Estimates, from a fitted model

For each compound: ML-estimated total thermal conductivity [W/(m K)]; ML-estimated formation enthalpy [eV/atom]
PbBr4 0.55, -0.56
R3c LiNbS3 2.09, -1.16
KHo(WO4)2 2.89, -2.72
Sr(HS)2 3.91, -1.10
Cd5K8P10Sn3 1.47, -0.45
Si0.96Ge0.04 45.5, -0.05
BaBiSeO 1.02, -1.72
Bi0.35S0.65 1.20, -0.30
Zn3PtO5 4.47, -1.40
VPdSb 3.37, -0.34
Na3YbLaS9In3 1.37, -1.46
SrZn2Bi2 1.86, -0.43
MnCoPbSe3F 0.93, -0.89
Pbam Sr5Si2As6 1.49, -1.02
YSbPd0.8Pt0.2 1.74, -1.22
KTl2I3 0.342, -0.94
ordered Hf0.5Zr0.5S2 5.8, -1.77
CsTl2I3 0.282, -0.98
YbEu2Pb2 1.36, -0.70
P-62m Cr6MnTe2 3.70, -0.09
LiNb2Br11 0.67, -1.07
BaIn2SnSe6 0.52, -0.95
C2/m KAg3S2 0.457, -0.50
SnVAs 4.07, -0.28